Rough figures, taken from calculations and perturbed at random

Task: estimate the approximate HSE06 result for the N-on-O substitution and Al at a site normally held by Hf side by side in HfO2 (Pca21).
Answer: (+3/+1) level measured from the valence band maximum 1.81 eV